Surrogate-model predictions (not first-principles results)

## ScIn(PO4)2 [I-4m2]
ML-r2SCAN results
hole effective mass: 2.70 m_0

## BaGa₃BO₃F₈ [P6̄2c]
ML-r2SCAN results
hole effective mass: 14.0 m_0

## Pb4P6N12S [I-43m]
ML-r2SCAN results
hole effective mass: 2.01 m_0

## AsZrO4 [P1]
ML-r2SCAN+U results
hole effective mass: 5.3 m_0

## CuMn2V2O8 [Amm2]
ML-r2SCAN+U results
hole effective mass: 5.1 m_0

## BeBi₂F₈ [C2/m]
ML-r2SCAN results
hole effective mass: 1.94 m_0

## SrYSi₄N₇ [P6₃mc]
ML-r2SCAN results
hole effective mass: 1.88 m_0

## Cr3TeBr7 [P3m1]
ML-r2SCAN+U+rVV10 results
hole effective mass: 3.6 m_0

## NbW₂Se₂S₃Cl [Pm]
ML-r2SCAN+rVV10 results
hole effective mass: 1.09 m_0

## Ca₂Ti₂O₅Br₂ [I4/mmm]
ML-r2SCAN+rVV10 results
hole effective mass: 1.41 m_0

## Dy₃CuSnS₇ [P6₃]
ML-r2SCAN results
hole effective mass: 1.28 m_0

## Na₅AgP₂ [P6₃/mmc]
ML-r2SCAN results
hole effective mass: 1.56 m_0

## Na₃(CO₃)F [R3̄c]
ML-r2SCAN results
hole effective mass: 7.5 m_0

## KLi₃Si₄O₁₀ [C2/m]
ML-r2SCAN+rVV10 results
hole effective mass: 8.2 m_0

## double perovskite Sm₂MgIrO₆
ML-r2SCAN results
hole effective mass: 5.0 m_0

## Na₅TlSnS₂O₁₁ [C2/m]
ML-r2SCAN results
hole effective mass: 3.9 m_0

## Ge₉O₃N₁₀ [P6₃/m]
ML-r2SCAN results
hole effective mass: 3.2 m_0

## Cs₃Ir₂H₉ [P6₃/mmc]
ML-r2SCAN results
hole effective mass: 24.5 m_0

## Cu₂Hf₂O₅ [Immm]
ML-r2SCAN results
hole effective mass: 2.74 m_0

## Li₃PS₄ (lithium tetrathiophosphate) [Pmn2₁]
an ML model of a calculation of effective masses (r2SCAN on HSE06's structure, without spin-orbit coupling) results
mean hole effective mass mh*: 1.62 m_0

## Zr₆CCl₁₄ [Cmce]
ML-r2SCAN results
hole effective mass: 3.8 m_0

## Y6NbO10F3 [Imma]
ML-r2SCAN results
hole effective mass: 2.11 m_0

## Rb2NaInAs2 [Ibam]
ML-r2SCAN+rVV10 results
hole effective mass: 1.22 m_0

## Na2ReP3 [Cmc21]
ML-r2SCAN results
hole effective mass: 1.45 m_0

## Sr2Ga6Ge19H26O6 [C2/c]
ML-r2SCAN+rVV10 results
hole effective mass: 1.27 m_0

## C₆H₁₅F₄PSe [P1̄]
ML-r2SCAN+rVV10 results
hole effective mass: 8.6 m_0

## Ge2SiSe6 [Ibam]
ML-r2SCAN results
hole effective mass: 1.40 m_0

## Mg₂ZnS₃ [Cc]
ML-r2SCAN+rVV10, averaged at 300 K results
mean hole effective mass mh*: 1.34 m_0

## Yb₂ScTaO₆ [P1̄]
ML-r2SCAN results
hole effective mass: 21.0 m_0

## La₃BiO₄Cl₄ [Cm]
ML-r2SCAN results
hole effective mass: 3.3 m_0

## Be8Cd3HgSe12 [I4132]
ML-HSE06 with spin-orbit coupling where it matters, averaged at 300 K, over all directions results
average hole effective mass (HSE06): 0.85 m_0

## CsSbH₂ [Pmmn]
ML-r2SCAN+rVV10 results
hole effective mass: 0.63 m_0